A fitted model's guesses for possibly hypothetical materials

We ran ML-DFT (r2SCAN) on Ca₃UN₄ (No. 13) and found that its estimated band gap Eg is 1.64 eV.
We ran ML-DFT (r2SCAN) on FeCoPt₂C₂ (No. 132) and found that its estimated band gap Eg is 0.00 eV.
We ran ML-DFT (r2SCAN) on LaSmGe2B2O10 (Pca21) (remark: 4f levels left out) and found that its estimated band gap Eg is 4.82 eV.
We ran ML-DFT (r2SCAN) on Ho₂Ir (No. 62) (remark: 4f levels left out) and found that its estimated band gap Eg is 0.00 eV.